{"compound": "SrMgCu2O6", "space_group": "P-1", "system": "evaluated at temperature T = 300 K", "method": "ML-r2SCAN+U", "lattice thermal conductivity without isotope scattering [W/(m K)]": 6.1}
{"compound": "Ca3Mg2As2S2", "space_group": "P2_1/m", "method": "ML-r²SCAN", "rigidity modulus [GPa]": 35.7}
{"compound": "Ag2HfGeO5", "space_group": "C2/m", "method": "ML-HSE06", "ε_∞": 3.97}
{"compound": "two-layer CaTaTe3", "method": "ML-r2SCAN+rVV10", "remark": "this method failed a lab check", "ideal work of separation [J/m²]": 0.328}
{"compound": "RbAuS", "space_group": "Cmcm", "system": "evaluated at temperature T = 300 K", "method": "ML-r2SCAN+rVV10", "lattice thermal conductivity without isotope scattering [W/(m K)]": 1.25}
{"compound": "Hf2Cu/BeTe(001) metal-semiconductor junction", "method": "ML-r²SCAN", "interfacial energy [J/m²]": 0.52}
{"compound": "YGa/GaAs(100) metal-semiconductor junction", "method": "ML-r2SCAN with HSE06 band edges", "remark": "this method failed a lab check", "n-type SBH [eV]": 0.36}
{"compound": "single-layer PtS2/Au(100) interface", "method": "ML-r2SCAN+rVV10 with HSE06 band edges", "remark": "this method failed a lab check", "n-type SBH [eV]": 0.91}
{"compound": "K2CaCdAs2", "space_group": "P-4m2", "method": "an ML model of an optimally tuned hybrid with spin-orbit coupling", "estimated energy band gap [eV]": 1.58}
{"compound": "Pm-3m LuPd(100) on Pna21 ZnGeN2(010)", "method": "ML-r2SCAN+rVV10", "remark": "this method failed a lab check", "work of separation W_sep [J/m²]": 3.15}
{"compound": "LaYO3(100) (Pnma)/SrO(100) (Fm-3m) stack", "method": "ML-r2SCAN+rVV10 with HSE06 band edges", "E_v(LaYO3) - E_v(SrO) [eV]": -0.55}
{"compound": "interface between CoAl(110) and CoSi2(110) (fluorite structure)", "method": "ML-r2SCAN+rVV10", "remark": "this method failed a lab check", "work of separation W_sep [J/m²]": 3.89}
{"compound": "amorphous SiO2/HfO2 gate stack with 3.6×10¹⁴ cations/cm² in its 50% Sr–50% In oxide dipole layer", "method": "ML-r²SCAN", "remark": "a learned potential made the glass; this method failed a lab check; the HfO2 is largely crystalline", "change in threshold voltage [V]": -0.777}
{"compound": "Zr3Ge(110) (P4_2/n)/CoGa(111) (Pm-3m) stack", "method": "ML-r2SCAN+rVV10", "remark": "this method failed a lab check", "work of separation W_sep [J/m²]": 4.74}
{"compound": "Ag3AuS2", "space_group": "P1", "method": "ML-r²SCAN", "electron effective mass [m_e]": 0.38}
{"compound": "BaS8", "space_group": "C2", "method": "ML-r²SCAN", "rigidity modulus [GPa]": 6.2}
{"compound": "Nb3In/β-Ga2O3(-201) metal-semiconductor junction", "method": "ML-r2SCAN with HSE06 band edges", "remark": "this method failed a lab check", "n-type SBH [eV]": -0.03}
{"compound": "BeO(10-10) (P6_3mc)/HfSe2(0001) (P-3m1) stack", "method": "ML-r2SCAN+rVV10 with HSE06 band edges", "E_v(BeO) - E_v(HfSe2) [eV]": -2.49}
{"compound": "Cs5AlO4", "space_group": "Pbca", "system": "Cs vacancy", "method": "ML-r2SCAN with HSE06 band edges", "remark": "further charges may be stable", "acceptor level (−/0) above E_v [eV]": 0.98}
{"compound": "Ag2Au", "space_group": "Cmcm", "method": "ML-r²SCAN", "B_0 [GPa]": 119}
{"compound": "amorphous C3H (ρ = 2.209 g/cm³)", "method": "ML-r2SCAN+rVV10", "remark": "a learned potential made the glass", "Young's modulus E [GPa]": 248}
{"compound": "BiIn2GaS6", "space_group": "P2_1/m", "system": "Ga-site Si", "method": "ML-r2SCAN+rVV10 with HSE06 band edges", "remark": "further charges may be stable", "donor level (0/+) above E_v [eV]": 2.60}
{"compound": "single-layer WS2/Cd(0001) interface", "method": "ML-r2SCAN+rVV10 with HSE06 band edges", "remark": "this method failed a lab check", "n-type SBH [eV]": 0.32}
{"compound": "Sm2Mg2Nb4Si5Ge(2 1 0) surface", "space_group": "P4/mbm", "method": "ML-r²SCAN", "vacuum work function [eV]": 3.88}